Q: What does ML-HSE06 give for BaPaNbO<sub>6</sub> (space group No. 163)?
A: The estimated energy gap is 5.04 eV.

Task: estimate the ML-HSE06 result for Sr<sub>2</sub>Pu<sub>2</sub>WCl<sub>4</sub>O<sub>9</sub> (space group No. 9).
Answer: estimated energy gap 2.45 eV

Task: estimate the ML-HSE06 result for Ra<sub>2</sub>GaTaO<sub>6</sub> (space group No. 166).
Answer: estimated energy gap 5.12 eV

Q: What does ML-HSE06 give for K<sub>4</sub>SrAgSbS<sub>6</sub>O<sub>3</sub> (space group No. 14)?
A: The estimated energy gap is 3.02 eV.

Task: estimate the ML-HSE06 result for RhBiTe4 (space group P2/m).
Answer: estimated energy gap 0.00 eV

Task: estimate the ML-HSE06 result for CaSb<sub>2</sub>Te<sub>4</sub> (space group No. 1).
Answer: estimated energy gap 0.87 eV

Task: estimate the ML-HSE06 result for Sm<sub>2</sub>Pt<sub>2</sub>O<sub>7</sub> pyrochlore (remark: 4f levels left out).
Answer: estimated energy gap 2.91 eV

Q: What does ML-HSE06 give for Pa<sub>2</sub>AmO<sub>6</sub> (space group No. 64)?
A: The estimated energy gap is 0.07 eV.

Q: What does ML-HSE06 give for Gd2CdTiO6 (space group R3)?
A: The estimated energy gap is 4.86 eV.

Task: estimate the ML-HSE06 result for InFe<sub>3</sub>Pt<sub>2</sub>O<sub>10</sub> (space group No. 5).
Answer: estimated energy gap 2.71 eV

Task: estimate the ML-HSE06 result for SrPb<sub>3</sub>Se<sub>4</sub> (space group No. 221).
Answer: estimated energy gap 0.85 eV

Task: estimate the ML-HSE06 result for Ba<sub>5</sub>Mn<sub>10</sub>Bi<sub>3</sub>B<sub>2</sub>O<sub>30</sub> (space group No. 25).
Answer: estimated energy gap 0.91 eV

Task: estimate the ML-HSE06 result for Ti9N10 (space group P-4).
Answer: estimated energy gap 0.00 eV

Task: estimate the ML-HSE06 result for HfC (space group F-43m).
Answer: estimated energy gap 1.66 eV

Task: estimate the ML-HSE06 result for BeAlCrSe<sub>4</sub> (space group No. 74).
Answer: estimated energy gap 1.73 eV

Q: What does ML-HSE06 give for Ra2MnTc3O11 (space group Pmc21)?
A: The estimated energy gap is 1.13 eV.

Task: estimate the ML-HSE06 result for Ba<sub>2</sub>Zn<sub>3</sub>F<sub>10</sub> (space group No. 191).
Answer: estimated energy gap 7.02 eV

Task: estimate the ML-HSE06 result for V10H18I2O4Sn (space group C2/c).
Answer: estimated energy gap 2.07 eV

Task: estimate the ML-HSE06 result for Ag<sub>16</sub>Sn<sub>7</sub>WTe<sub>8</sub>S<sub>16</sub> (space group No. 42).
Answer: estimated energy gap 0.68 eV

Q: What does ML-HSE06 give for CoMoSe<sub>4</sub> (space group No. 107)?
A: The estimated energy gap is 0.00 eV.

Q: What does ML-DD-RSH-CAM with spin-orbit coupling give for Sr<sub>2</sub>MgCdAs<sub>2</sub>Se (space group No. 186)?
A: The estimated energy gap is 1.91 eV.

Q: What does ML-HSE06 give for Cs<sub>3</sub>RhH<sub>6</sub> (space group No. 225)?
A: The estimated energy gap is 4.12 eV.

Task: estimate the ML-HSE06 result for KZnF<sub>3</sub> (space group No. 221).
Answer: estimated energy gap 6.51 eV

Q: What does ML-HSE06 give for LiNdOTe (space group No. 129) (remark: 4f levels left out)?
A: The estimated energy gap is 2.78 eV.